Machine-learning estimates, not calculations

surrogate HSE06 run on wurtzite GaN, extra, interstitial Li atom beside a F interstitial (remark: shallow levels aren't counted) finished: transition level above valence band (+2/0) = 0.28 eV